Neural-network predictions for materials that may not exist (not calculations)

amorphous Ta50S50 oxide by ML-r2SCAN with HSE06's shift (remark: a learned potential made the glass; this method failed a lab check) -> estimated optical band gap (Tauc) 4.62 eV
amorphous Bi89Y11 oxynitride with 12% N by ML-r2SCAN with HSE06's shift (remark: a learned potential made the glass; this method failed a lab check) -> estimated optical band gap (Tauc) 2.66 eV
amorphous Si54B37P9 oxide by ML-r2SCAN with HSE06's shift (remark: a learned potential made the glass; this method failed a lab check) -> estimated optical band gap (Tauc) 8.06 eV
melt-quenched amorphous S0.51Te0.23Si0.2Sb0.06 by ML-r2SCAN with HSE06's shift (remark: a learned potential made the glass; this method failed a lab check) -> estimated optical band gap (Tauc) 1.26 eV
melt-quenched amorphous Te0.91Si0.05Se0.04 by ML-r2SCAN with HSE06's shift (remark: a learned potential made the glass; this method failed a lab check) -> estimated optical band gap (Tauc) 0.53 eV
amorphous Al93Sr7 oxynitride with 19% N by ML-r2SCAN with HSE06's shift (remark: a learned potential made the glass; this method failed a lab check) -> estimated optical band gap (Tauc) 4.75 eV
melt-quenched amorphous Mg0.7Sc0.3O1.15 by ML-r2SCAN with HSE06's shift (remark: a learned potential made the glass; this method failed a lab check) -> estimated optical band gap (Tauc) 5.03 eV
amorphous Ag15Se58Te27 by ML-r2SCAN with HSE06's shift (remark: a learned potential made the glass; this method failed a lab check) -> estimated optical band gap (Tauc) 0.57 eV
melt-quenched amorphous Se0.74Sr0.19Si0.07 by ML-r2SCAN with HSE06's shift (remark: a learned potential made the glass; this method failed a lab check) -> estimated optical band gap (Tauc) 1.78 eV
melt-quenched amorphous Nb0.54Ti0.29Ta0.17O2.35 by ML-r2SCAN with HSE06's shift (remark: a learned potential made the glass; this method failed a lab check) -> estimated optical band gap (Tauc) 4.15 eV
melt-quenched amorphous hafnium silicon aluminum oxynitride (Hf0.89Si0.09Al0.02O0.796N0.796) by ML-r2SCAN with HSE06's shift (remark: a learned potential made the glass; this method failed a lab check) -> estimated optical band gap (Tauc) 3.34 eV
melt-quenched amorphous Si0.51Ca0.43Mg0.06O1.51 by ML-r2SCAN with HSE06's shift (remark: a learned potential made the glass; this method failed a lab check) -> estimated optical band gap (Tauc) 6.30 eV
melt-quenched amorphous Si0.53Ti0.21Nb0.21B0.05O2.08 by ML-r2SCAN with HSE06's shift (remark: a learned potential made the glass; this method failed a lab check) -> estimated optical band gap (Tauc) 4.62 eV
melt-quenched amorphous Hf0.65La0.25Ti0.1O1.88 by ML-r2SCAN with HSE06's shift (remark: a learned potential made the glass; this method failed a lab check) -> estimated optical band gap (Tauc) 4.59 eV
melt-quenched amorphous Se0.79Sn0.12As0.09 by ML-r2SCAN with HSE06's shift (remark: a learned potential made the glass; this method failed a lab check) -> estimated optical band gap (Tauc) 1.35 eV
amorphous Ge20As5Se50Te25 by ML-r2SCAN with HSE06's shift (remark: a learned potential made the glass; this method failed a lab check) -> estimated optical band gap (Tauc) 1.21 eV
melt-quenched amorphous silicon yttrium oxynitride (Si0.98Y0.02O0.239N1.167) by ML-r2SCAN with HSE06's shift (remark: a learned potential made the glass; this method failed a lab check) -> estimated optical band gap (Tauc) 4.62 eV
melt-quenched amorphous silicon aluminum zirconium oxynitride (Si0.39Al0.38Zr0.23O0.943N0.578) by ML-r2SCAN with HSE06's shift (remark: a learned potential made the glass; this method failed a lab check) -> estimated optical band gap (Tauc) 3.93 eV
melt-quenched amorphous Te0.46Ga0.25Se0.17Ge0.12 by ML-r2SCAN with HSE06's shift (remark: a learned potential made the glass; this method failed a lab check) -> estimated optical band gap (Tauc) 0.85 eV
melt-quenched amorphous Si0.96Al0.04Ox by ML-r2SCAN with HSE06's shift (remark: a learned potential made the glass; this method failed a lab check) -> estimated optical band gap (Tauc) 7.84 eV
amorphous Sb63Se33Te4 by ML-r2SCAN with HSE06's shift (remark: a learned potential made the glass; this method failed a lab check) -> estimated optical band gap (Tauc) 0.46 eV
melt-quenched amorphous Sn0.77Ga0.23Ox by ML-r2SCAN with HSE06's shift (remark: a learned potential made the glass; this method failed a lab check) -> estimated optical band gap (Tauc) 2.29 eV
melt-quenched amorphous Te0.48Nb0.32Sn0.2 by ML-r2SCAN with HSE06's shift (remark: a learned potential made the glass; this method failed a lab check) -> estimated optical band gap (Tauc) 1.21 eV
melt-quenched amorphous Ga0.48Se0.31Ge0.21 by ML-r2SCAN with HSE06's shift (remark: a learned potential made the glass; this method failed a lab check) -> estimated optical band gap (Tauc) 0.89 eV